Learned estimates of DFT results for materials that may not exist:

## tetragonal GdPS4(101) (space group I41/acd)
ML-r²SCAN+rVV10 results
VBM depth below vacuum: 6.30 eV

## orthorhombic Ra2TmInSe5(110) (space group Cmc21)
ML-r²SCAN+rVV10 results
remark: 4f levels left out
VBM depth below vacuum: 4.95 eV

## monoclinic As2TeSe2(10-1) (space group P21/c)
ML-r2SCAN results
VBM depth below vacuum: 5.30 eV

## CaBeC (space group P63/mmc), (10-11) surface
ML-r2SCAN results
VBM depth below vacuum: 2.52 eV

## orthorhombic Cu3Ti2O7(010) (space group Fmm2)
ML-r2SCAN results
VBM depth below vacuum: 6.25 eV

## monoclinic Sc2Te2O7(010) (space group P21/c)
ML-r2SCAN results
VBM depth below vacuum: 6.41 eV

## Mg3GaN3 (space group P21/c), (100) surface
ML-r²SCAN+rVV10 results
VBM depth below vacuum: 3.97 eV

## orthorhombic Na3SbSeS3(010) (space group Cmmm)
ML-r²SCAN+rVV10 results
VBM depth below vacuum: 5.18 eV

## rhombohedral Hf2TiN4(01-12) (space group R-3m)
ML-r2SCAN results
VBM depth below vacuum: 4.52 eV

## orthorhombic Fr4InVO6(010) (space group Pmn21)
ML-r2SCAN results
VBM depth below vacuum: 3.44 eV

## triclinic Cr2SiSe5(1-21) (space group P-1)
ML-r²SCAN+rVV10 results
VBM depth below vacuum: 5.62 eV

## orthorhombic Li4Ag2Se3(110) (space group C222)
ML-r2SCAN results
VBM depth below vacuum: 4.90 eV

## orthorhombic Ca2Al2C3(031) (space group Pnnm)
ML-r2SCAN results
VBM depth below vacuum: 2.97 eV

## orthorhombic Bi2O2Se(211) (space group Pnnm)
ML-r²SCAN+rVV10 results
VBM depth below vacuum: 4.96 eV

## cubic Ca2Sm6Bi4Pt6O29(100) (space group Fd-3m)
ML-r2SCAN results
remark: 4f levels left out
VBM depth below vacuum: 3.79 eV

## monoclinic LuScTe2Se2(11-1) (space group C2/c)
ML-r²SCAN+D4 results
VBM depth below vacuum: 5.45 eV

## NaCs2InF6 (space group Fm-3m), (100) surface
ML-r2SCAN results
VBM depth below vacuum: 7.00 eV

## trigonal Cs2GdScSe4(0001) (space group P-3m1)
ML-r²SCAN+rVV10 results
VBM depth below vacuum: 1.52 eV

## rhombohedral BeB12N2(01-12) (space group R-3m)
ML-r2SCAN results
VBM depth below vacuum: 5.14 eV

## tetragonal Hf3Ti3Al2Si2O19(001) (space group P-4m2)
ML-r2SCAN results
VBM depth below vacuum: 7.42 eV

## NaBaFeO3 (space group P21/m), (10-1) surface
ML-r2SCAN results
VBM depth below vacuum: 3.11 eV

## CdLu2O4 (space group Cmcm), (110) surface
ML-r2SCAN results
VBM depth below vacuum: 5.50 eV

## Ca21Bi8Cl18 (space group Fm-3m), (100) surface
ML-r2SCAN results
VBM depth below vacuum: 3.99 eV

## rhombohedral ordered BaTe0.5Se0.5(10-14) (space group R-3m)
ML-r²SCAN+rVV10 results
VBM depth below vacuum: 4.43 eV

## rhombohedral Ba4HfSn2O12(0001) (space group R-3m)
ML-r2SCAN results
VBM depth below vacuum: 4.51 eV

## orthorhombic YWN3(130) (space group Cmcm)
ML-r2SCAN results
VBM depth below vacuum: 4.50 eV

## orthorhombic K2(SO2)(SO3) (space group Pmc21), (110) slab
ML-r2SCAN results
VBM depth below vacuum: 5.41 eV

## LiIO3 (space group R3c), (11-20) surface
ML-r2SCAN results
VBM depth below vacuum: 7.20 eV

## trigonal KAgSiF6(10-10) (space group P-31c)
ML-r²SCAN+rVV10 results
VBM depth below vacuum: 5.79 eV

## orthorhombic ordered In0.75Sc0.25N(210) (space group Pmn21)
ML-r2SCAN results
VBM depth below vacuum: 5.08 eV

## ScIr3Se6 (space group P-31c), (0001) surface
ML-r2SCAN results
VBM depth below vacuum: 4.27 eV

## triclinic Ba2LuS3Br(110) (space group P1)
ML-r²SCAN+rVV10 results
VBM depth below vacuum: 5.33 eV